Estimates from a network trained on simulations for known or invented materials (not calculations).

With ML-r2SCAN+rVV10, we obtain for monoclinic Zn$_2$TeS (space group Cm, no. 8) (at T = 300 K) a phonon thermal conductivity of the isotopically pure crystal of 12 W/mK. With ML-r2SCAN+U, we obtain for tetragonal Sn$_2$ZnSi$_2$O$_7$ (space group P$\bar{4}$2$_1$m, no. 113) (at T = 300 K) a phonon thermal conductivity of the isotopically pure crystal of 1.4 W/mK. With ML-r2SCAN+rVV10, we obtain for tetragonal Ba$_3$Hf$_2$Se$_7$ (space group I4/mmm, no. 139) a r2SCAN-BTE orientationally averaged lattice thermal conductivity at 300 K in the isotopically pure limit of 1.4 W/mK. With ML-DFT-r2SCAN, we obtain for monoclinic YGeBO$_5$ (space group C2/m, no. 12) (at T = 300 K) a phonon thermal conductivity of the isotopically pure crystal of 7 W/mK. With ML-DFT-r2SCAN, we obtain for orthorhombic RbSnO(AsO$_4$) (space group Pna2$_1$, no. 33) a r2SCAN-BTE orientationally averaged lattice thermal conductivity at 300 K in the isotopically pure limit of 1.5 W/mK. Calculations on orthorhombic Be$_6$Zn$_4$Si$_5$HgAs$_{14}$ (space group C222, no. 21) (at T = 300 K) with ML-DFT-r2SCAN yield a phonon thermal conductivity of the isotopically pure crystal of 12 W/mK. With ML-DFT-r2SCAN, we obtain for tetragonal NbO(PO$_4$) (space group P4$_1$2$_1$2, no. 92) (at T = 300 K) a phonon thermal conductivity of the isotopically pure crystal of 4 W/mK. Calculations on cubic NaBaH$_3$ (space group Pa$\bar{3}$, no. 205) with ML-DFT-r2SCAN yield a r2SCAN-BTE orientationally averaged lattice thermal conductivity at 300 K in the isotopically pure limit of 3.2 W/mK. Calculations on InSbO4 (space group P2/c) (at 300 K) with ML-DFT-r2SCAN yield a phonon thermal conductivity of the isotopically pure crystal of 17 W/mK. Calculations on trigonal Zn$_3$HfTi$_2$N$_6$ (space group P$\bar{3}$m1, no. 164) with ML-DFT-r2SCAN yield a r2SCAN-BTE orientationally averaged lattice thermal conductivity at 300 K in the isotopically pure limit of 4 W/mK. Calculations on rhombohedral Cs$_8$AuTl$_3$In$_8$ (space group R$\bar{3}$c, no. 167) (temperature: 300) with ML-DFT-r2SCAN yield a r2SCAN-BTE orientationally averaged lattice thermal conductivity at 300 K in the isotopically pure limit of 0.24 W/mK. With ML-r2SCAN+rVV10, we obtain for cubic SrTe$_2$ (space group Pa$\bar{3}$, no. 205) a r2SCAN-BTE orientationally averaged lattice thermal conductivity at 300 K in the isotopically pure limit of 0.8 W/mK. With ML-r2SCAN+rVV10, we obtain for HoMg3As3 (space group R-3) (at 300 K) a phonon thermal conductivity of the isotopically pure crystal of 4 W/mK. With ML-DFT-r2SCAN, we obtain for monoclinic V$_4$SnPb$_3$O$_{18}$ (space group C2, no. 5) (at T = 300 K) a phonon thermal conductivity of the isotopically pure crystal of 1.7 W/mK. Calculations on BaLaSiO3N (space group P212121) with ML-DFT-r2SCAN yield a r2SCAN-BTE orientationally averaged lattice thermal conductivity at 300 K in the isotopically pure limit of 1.9 W/mK. With ML-DFT-r2SCAN, we obtain for cubic Mg$_4$B$_6$O$_{13}$ (space group I$\bar{4}$3m, no. 217) (at T = 300 K) a phonon thermal conductivity of the isotopically pure crystal of 28 W/mK. With ML-DFT-r2SCAN, we obtain for tetragonal CaCdSi$_2$As$_4$ (space group I$\bar{4}$, no. 82) (at T = 300 K) a phonon thermal conductivity of the isotopically pure crystal of 1.4 W/mK. Calculations on triclinic BaSnC$_2$O$_7$ (space group P$\bar{1}$, no. 2) (at T = 300 K) with ML-r2SCAN+U yield a phonon thermal conductivity of the isotopically pure crystal of 1.6 W/mK. Calculations on La2Si2O7 (space group C2/m) (temperature: 300) with ML-DFT-r2SCAN yield a r2SCAN-BTE orientationally averaged lattice thermal conductivity at 300 K in the isotopically pure limit of 4 W/mK. Calculations on Y3IrSe6 (space group R-3) with ML-DFT-r2SCAN yield a r2SCAN-BTE orientationally averaged lattice thermal conductivity at 300 K in the isotopically pure limit of 2.7 W/mK. Calculations on BaMgH4 (space group Cmc21) with ML-DFT-r2SCAN yield a r2SCAN-BTE orientationally averaged lattice thermal conductivity at 300 K in the isotopically pure limit of 3.2 W/mK. With ML-DFT-r2SCAN, we obtain for kagome-staircase Ni$_3$V$_2$O$_8$ (at T = 300 K) a phonon thermal conductivity of the isotopically pure crystal of 12 W/mK. With ML-r2SCAN+rVV10, we obtain for BaPtSe3 (space group R-3) a r2SCAN-BTE orientationally averaged lattice thermal conductivity at 300 K in the isotopically pure limit of 1.7 W/mK. Calculations on monoclinic AlSbO$_4$ (space group P2$_1$/c, no. 14) (at T = 300 K) with ML-DFT-r2SCAN yield a phonon thermal conductivity of the isotopically pure crystal of 27 W/mK.